Learned estimates of DFT results for materials that may not exist (not calculations)

At the ML-r²SCAN level, La14MgIn (Cmmm) shows a fraction of incident sunlight absorbed by an opaque specimen of 27 %.

At the ML-r²SCAN level, SrCaGe4 (Imm2) shows a fraction of incident sunlight absorbed by an opaque specimen of 49 %.

At the ML-r²SCAN level, ScZrMgZn (P4mm) shows a fraction of incident sunlight absorbed by an opaque specimen of 41 %.

At the ML-r²SCAN level, VAg2Ir2In3 (Amm2) shows a fraction of incident sunlight absorbed by an opaque specimen of 41 %.